Approximate values: calculated results with some random noise added.

The approximate r2SCAN+rVV10 with HSE06 band edges prediction for the conduction-band offset (PtS2 minus HfSeS) of a PtS2/HfSeS heterobilayer is about 0.1 eV.
System: a LaOCl/HfSe2 heterobilayer; functional: approximate r2SCAN+rVV10 with HSE06 band edges; conduction-band offset (LaOCl minus HfSe2): 1.93 eV.
Q: What is the approximate r2SCAN+rVV10 with HSE06 band edges conduction-band offset (PtTe2 minus ZrNI) for a PtTe2/ZrNI heterobilayer? A: about 0.60 eV.
Note that the approximate r2SCAN+rVV10 with HSE06 band edges conduction-band offset (WTeSe minus PtTe2) for a WTeSe/PtTe2 heterobilayer is about -0.15 eV.
The conduction-band offset (Bi2Te3 minus PbI2) for Bi2Te3 on PbI2, according to approximate r2SCAN+rVV10 with HSE06 band edges, is about -1.0 eV.
